Output of a DFT surrogate for known or invented materials.

We ran ML-r2SCAN+rVV10 with HSE06 band edges on the HfTe2/1L arsenene junction (remark: this method failed a lab check) and found that its n-type Schottky barrier is 1.27 eV. When the Rh (100)/1L MoSSe (S side down) junction is calculated with ML-r2SCAN+rVV10 with HSE06 band edges (remark: this method failed a lab check), the n-type Schottky barrier is 0.75 eV. When the VN (100)/1L α-In2Se3 (octahedral In down) junction is calculated with ML-r2SCAN+rVV10 with HSE06 band edges (remark: this method failed a lab check), the n-type Schottky barrier is -0.50 eV. When the Ni (100)/1L InSe junction is calculated with ML-r2SCAN+rVV10 with HSE06 band edges (remark: this method failed a lab check), the n-type Schottky barrier is 0.58 eV. When monolayer α-In2Se3 (tetrahedral In down) on TiC(100) is calculated with ML-r2SCAN+rVV10 with HSE06 band edges (remark: this method failed a lab check), the n-type Schottky barrier is 0.55 eV. We ran ML-r2SCAN+rVV10 with HSE06 band edges on the Mo (111)/1L HfS2 junction (remark: this method failed a lab check) and found that its n-type Schottky barrier is 0.38 eV. When the In (101)/1L WSSe (Se side down) junction is calculated with ML-r2SCAN+rVV10 with HSE06 band edges (remark: this method failed a lab check), the n-type Schottky barrier is 0.70 eV. We ran ML-r2SCAN+rVV10 with HSE06 band edges on monolayer α-In2Se3 (tetrahedral In down) on Sn(101) (remark: this method failed a lab check) and found that its n-type Schottky barrier is 0.32 eV. When the Mg (0001)/1L Sb2Te3 junction is calculated with ML-r2SCAN+rVV10 with HSE06 band edges (remark: this method failed a lab check), the n-type Schottky barrier is -0.42 eV. When the TiS2/1L PdSe2 junction is calculated with ML-r2SCAN+rVV10 with HSE06 band edges (remark: this method failed a lab check), the n-type Schottky barrier is 1.77 eV. We ran ML-r2SCAN+rVV10 with HSE06 band edges on the NbS2/1L SnO junction (remark: this method failed a lab check) and found that its n-type Schottky barrier is 3.25 eV. When the Pt3Sn (111)/1L PtSe2 junction is calculated with ML-r2SCAN+rVV10 with HSE06 band edges (remark: this method failed a lab check), the n-type Schottky barrier is 0.95 eV. We ran ML-r2SCAN+rVV10 with HSE06 band edges on the IrTe2/1L HfSe2 junction (remark: this method failed a lab check) and found that its n-type Schottky barrier is 0.30 eV. When the VN (100)/1L ZrS2 junction is calculated with ML-r2SCAN+rVV10 with HSE06 band edges (remark: this method failed a lab check), the n-type Schottky barrier is 0.31 eV. We ran ML-r2SCAN+rVV10 with HSE06 band edges on the Ir (111)/1L SnSe2 junction (remark: this method failed a lab check) and found that its n-type Schottky barrier is 0.11 eV. When monolayer Bi2Se3 on Ir(111) is calculated with ML-r2SCAN+rVV10 with HSE06 band edges (remark: this method failed a lab check), the n-type Schottky barrier is -0.64 eV. We ran ML-r2SCAN+rVV10 with HSE06 band edges on the VSe2/1L ZrSe2 junction (remark: this method failed a lab check) and found that its n-type Schottky barrier is 0.36 eV. When monolayer SnS2 on Au(100) is calculated with ML-r2SCAN+rVV10 with HSE06 band edges (remark: this method failed a lab check), the n-type Schottky barrier is 0.18 eV. We ran ML-r2SCAN+rVV10 with HSE06 band edges on the Fe (100)/1L SnSe2 junction (remark: this method failed a lab check) and found that its n-type Schottky barrier is 0.29 eV. When the PdTe2/1L MoSi2N4 junction is calculated with ML-r2SCAN+rVV10 with HSE06 band edges (remark: this method failed a lab check), the n-type Schottky barrier is 1.09 eV. When the CoSi2 (110)/1L WSe2 junction is calculated with ML-r2SCAN+rVV10 with HSE06 band edges (remark: this method failed a lab check), the n-type Schottky barrier is 0.86 eV. When monolayer HfSe2 on Ru(11-20) is calculated with ML-r2SCAN+rVV10 with HSE06 band edges (remark: this method failed a lab check), the n-type Schottky barrier is 0.40 eV. When monolayer phosphorene on AuAl2(111) is calculated with ML-r2SCAN+rVV10 with HSE06 band edges (remark: this method failed a lab check), the n-type Schottky barrier is 0.42 eV. When the 1T-TaSe2/1L BiOBr junction is calculated with ML-r2SCAN+rVV10 with HSE06 band edges (remark: this method failed a lab check), the n-type Schottky barrier is 0.17 eV. We ran ML-r2SCAN+rVV10 with HSE06 band edges on monolayer ZrSe3 on Td-WTe2 (remark: this method failed a lab check) and found that its n-type Schottky barrier is 0.39 eV. We ran ML-r2SCAN+rVV10 with HSE06 band edges on monolayer WS2 on Cu(110) (remark: this method failed a lab check) and found that its n-type Schottky barrier is 0.56 eV. We ran ML-r2SCAN+rVV10 with HSE06 band edges on monolayer ZrS2 on Co(10-10) (remark: this method failed a lab check) and found that its n-type Schottky barrier is 0.50 eV. When the Ir (111)/1L SnSe junction is calculated with ML-r2SCAN+rVV10 with HSE06 band edges (remark: this method failed a lab check), the n-type Schottky barrier is 0.77 eV. When the Ta (110)/1L ZrS3 junction is calculated with ML-r2SCAN+rVV10 with HSE06 band edges (remark: this method failed a lab check), the n-type Schottky barrier is -0.01 eV. When the NiTe2/1L GaTe junction is calculated with ML-r2SCAN+rVV10 with HSE06 band edges (remark: this method failed a lab check), the n-type Schottky barrier is 0.92 eV. When the As (01-12)/1L SnS junction is calculated with ML-r2SCAN+rVV10 with HSE06 band edges (remark: this method failed a lab check), the n-type Schottky barrier is 1.25 eV.